Estimated by a model fitted to DFT

Ba₃TiS₅(001) with a LaOBr(001) overlayer was studied in ML-estimated r2SCAN+rVV10, where its work of separation equals 0.48 J m-2.
LaSb(100) with a Ni₃P(110) overlayer was studied in ML-estimated r2SCAN+rVV10, where its work of separation equals 1.71 J m-2.
Within ML-estimated r2SCAN+rVV10, Ba₂OTe(001) with a BiInO₃(110) overlayer is found to have a work of separation of 0.49 J m-2.
Pnma BeAl2O4(010) on R-3m B(10-11) was studied in ML-estimated r2SCAN+rVV10, where its work of separation equals 1.7 J m-2.
BP(110) with a RuSb₂(010) overlayer was studied in ML-estimated r2SCAN+rVV10, where its work of separation equals 1.44 J m-2.
Within ML-estimated r2SCAN+rVV10, CoSi₂(110) with a Ni₂Ge(100) overlayer is found to have a work of separation of 2.99 J m-2.
Within ML-estimated r2SCAN+rVV10, Pm-3m NdCd(110) on Pnma GdGaO3(001) (remark: this method failed a lab check: work of separation) is found to have a work of separation of 2.03 J m-2.
Within ML-estimated r2SCAN+rVV10, Sc₂C(0001) with a ScB₂(10-11) overlayer is found to have a work of separation of 3.05 J m-2.
AgBr(100) with a WB(001) overlayer was studied in ML-estimated r2SCAN+rVV10 (remark: this method failed a lab check: work of separation), where its work of separation equals 1.06 J m-2.
Within ML-estimated r2SCAN+rVV10, Fm-3m NbN(100) on C2/m Ga4GeO8(20-1) (remark: this method failed a lab check: work of separation) is found to have a work of separation of 1.16 J m-2.
P63/mmc Tm(10-11) on Fd-3m PrMg2(111) was studied in ML-estimated r2SCAN+rVV10, where its work of separation equals 2.02 J m-2.
BaS(100) with a MgB₂(0001) overlayer was studied in ML-estimated r2SCAN+rVV10 (remark: this method failed a lab check: work of separation), where its work of separation equals 0.77 J m-2.
F-43m CuCl(110) on Fm-3m CrN(100) was studied in ML-estimated r2SCAN+rVV10, where its work of separation equals 0.87 J m-2.
Within ML-estimated r2SCAN+rVV10, RhSi(100) with a LiZn(100) overlayer is found to have a work of separation of 2.24 J m-2.
SiC(110) [F-43m] with an OsAl₂(101) overlayer was studied in ML-estimated r2SCAN+rVV10, where its work of separation equals 4.19 J m-2.
V(100) with a ZrH₂(101) overlayer was studied in ML-estimated r2SCAN+rVV10, where its work of separation equals 3.27 J m-2.
Within ML-estimated r2SCAN+rVV10, InGaP₂(100) [zincblende (110)] with a ZnF₂(100) overlayer is found to have a work of separation of 1.01 J m-2.
F-43m ThNiSn(110) on P21/m Bi2In4S9(001) was studied in ML-estimated r2SCAN+rVV10, where its work of separation equals 1.81 J m-2.
Within ML-estimated r2SCAN+rVV10, Pm-3m ScAl3(100) on P4/mmm PdHg(101) is found to have a work of separation of 2.84 J m-2.
Within ML-estimated r2SCAN+rVV10, HgCdO₂(100) with a CuTe(001) overlayer (remark: this method failed a lab check: work of separation) is found to have a work of separation of 0.4 J m-2.
the Ru(0001)–rutile-type GeO₂(100) interface was studied in ML-estimated r2SCAN+rVV10 (remark: this method failed a lab check: a work of adhesion's change between two substrates), where its work of separation equals 1.53 J m-2.
CuCrO₂(01-12) with a ZnGa₂Te₄(100) overlayer was studied in ML-estimated r2SCAN+rVV10, where its work of separation equals 0.56 J m-2.
Within ML-estimated r2SCAN+rVV10, MnO₂(110) with a TiRe(110) overlayer (remark: this method failed a lab check: work of separation) is found to have a work of separation of 3.85 J m-2.
Within ML-estimated r2SCAN+rVV10, Pm-3m PdCu3(111) on R-3c Ga2O3(10-11) (remark: this method failed a lab check: work of separation) is found to have a work of separation of 1.72 J m-2.